# Approximate values from a learned model for possibly hypothetical materials (not first-principles results)

crystal, symmetry, case, functional, work function [eV]
rhombohedral Sr₃PdPt₆B₂, R3̄m, (0001) slab, ML-r2SCAN, 2.57